Surrogate-model predictions for real and hypothetical materials (not simulated directly).

Q: What does ML-r2SCAN meta-GGA give for tetragonal SrBeS2 [P-4m2] (300 K)?
A: The isotopically pure lattice thermal conductivity is 6 W/(m K).

Task: estimate the ML-r2SCAN+U result for MoSiP3O11 [R-3c] (at 300 K).
Answer: isotopically pure lattice thermal conductivity 4 W/(m K)

Q: What does ML-r2SCAN+rVV10 give for AgMg2AlS4 [P-1]?
A: The mean lattice thermal conductivity with one isotope of each element at 300 K by the Boltzmann equation in r2SCAN is 1.7 W/(m K).

Q: What does ML-r2SCAN+U give for tetragonal FeTiSnO6 [P4_2nm] (300 K)?
A: The isotopically pure lattice thermal conductivity is 7 W/(m K).

Q: What does ML-r2SCAN+U give for rhombohedral Sr6ScCr(FeO3)6 [R-3] (300 K)?
A: The isotopically pure lattice thermal conductivity is 2.9 W/(m K).

Q: What does ML-r2SCAN+rVV10 give for orthorhombic AgCd2TlS4 [Pmn2_1] (temperature: 300)?
A: The mean lattice thermal conductivity with one isotope of each element at 300 K by the Boltzmann equation in r2SCAN is 1.4 W/(m K).

Q: What does ML-r2SCAN meta-GGA give for InGa2ScO6 [P-1] (temperature: 300)?
A: The mean lattice thermal conductivity with one isotope of each element at 300 K by the Boltzmann equation in r2SCAN is 12 W/(m K).

Task: estimate the ML-r2SCAN meta-GGA result for tetragonal ZnIn2Se4 [I-42m] (300 K).
Answer: isotopically pure lattice thermal conductivity 6 W/(m K)